# Output of a DFT surrogate for possibly hypothetical materials (not simulated directly)

formula & space group & functional & Δn (long-wavelength limit) \\
\hline
Li$_{20}$H$_{10}$F$_{8}$O$_{4}$ & P$\bar{1}$ & ML-r2SCAN+rVV10 shifted to the HSE06 gap & 0.04 \\
Tb3OPSe2 & C2/m & ML-r2SCAN shifted to the HSE06 gap & 0.13 \\
delafossite-type CuNdO$_{2}$ & - & ML-r2SCAN shifted to the HSE06 gap & 0.13 \\
CsSb$_{2}$F$_{7}$ & P2$_{1}$/c & ML-r2SCAN+rVV10 shifted to the HSE06 gap & 0.04 \\
Sr$_{4}$Sb$_{2}$O$_{9}$ & P6$_{3}$/m & ML-r2SCAN shifted to the HSE06 gap & 0.03 \\
C$_{12}$H$_{10}$N$_{2}$O$_{4}$S & P$\bar{1}$ & ML-r2SCAN+rVV10 shifted to the HSE06 gap & 0.5 \\
Ag$_{4}$ZrMg$_{4}$C$_{7}$O$_{24}$ & P$\bar{1}$ & ML-r2SCAN shifted to the HSE06 gap & 0.19 \\
RhCoTi$_{2}$Sb$_{2}$ & Pm & ML-r2SCAN shifted to the HSE06 gap & 0.012 \\
Ag$_{2}$SiTeS$_{2}$ & Imm2 & ML-r2SCAN+rVV10 shifted to the HSE06 gap & 0.23 \\
Ta$_{2}$Ba$_{4}$O$_{9}$ & P6$_{3}$/mmc & ML-r2SCAN shifted to the HSE06 gap & 0.05 \\
BaNb$_{2}$O$_{6}$ (barium metaniobate) & P3$_{1}$12 & ML-r2SCAN shifted to the HSE06 gap & 0.10 \\
Mn$_{2}$CuNaO$_{6}$ & Cm & ML-r2SCAN+U shifted to the HSE06 gap & 0.4 \\
MgSbAsO$_{6}$ & P$\bar{3}$1c & ML-r2SCAN shifted to the HSE06 gap & 0.09 \\
H$_{5}$C$_{7}$BrO$_{3}$ & C2/m & ML-r2SCAN+rVV10 shifted to the HSE06 gap & 0.5 \\
PaIBr$_{6}$ & P$\bar{1}$ & ML-r2SCAN+rVV10 shifted to the HSE06 gap & 0.3 \\
ZnP$_{2}$O$_{6}$ (zinc metaphosphate) & C2/c & ML-r2SCAN+rVV10 shifted to the HSE06 gap & 0.03 \\
MgHPO4 & P1 & ML-r2SCAN shifted to the HSE06 gap & 0.03 \\
LiKF$_{4}$ & I4/mcm & ML-r2SCAN shifted to the HSE06 gap & 0.4 \\
Nb$_{3}$Ta$_{3}$Na$_{2}$K$_{4}$O$_{18}$ & P2$_{1}$2$_{1}$2 & ML-r2SCAN shifted to the HSE06 gap & 0.03 \\
W$_{2}$VO$_{4}$ & P$\bar{1}$ & ML-r2SCAN+U shifted to the HSE06 gap & 0.9 \\
AuTlBr$_{6}$ & P$\bar{1}$ & ML-r2SCAN+rVV10 shifted to the HSE06 gap & 0.4 \\
FeVMoO6 & P42nm & ML-r2SCAN+U shifted to the HSE06 gap & 0.09 \\
Ga$_{2}$BeSiN$_{4}$ & I$\bar{4}$2m & ML-r2SCAN shifted to the HSE06 gap & 0.016 \\
RbMoSOF3 & P-1 & ML-r2SCAN shifted to the HSE06 gap & 0.4 \\